Calculated results with some random noise added

| crystal | space group | case | method | binding energy (positive if they attract) (Sc_Hf(-1) + Ta_Hf(-1) → Sc_Hf–Ta_Hf(-2)) [eV] |
|---|---|---|---|---|
| o-HfO$_2$ | Pca2$_1$ | Ta$_\text{Hf}$-Sc$_\text{Hf}$ pair | approximate HSE06 | -0.15 |